Predictions of a model fitted to DFT for materials that may not exist:

Within ML-r²SCAN, Sr<sub>3</sub>Li<sub>2</sub>Ag<sub>10</sub>Hg<sub>5</sub>S<sub>20</sub> [No. 5] is found to have an electronic polarizability α<sub>e</sub> of 85 Å³ per formula unit.
ZrVPt<sub>4</sub> [No. 216] was studied in ML-r²SCAN, where its absolute DOS spin polarization at E<sub>F</sub> equals 3.9 %.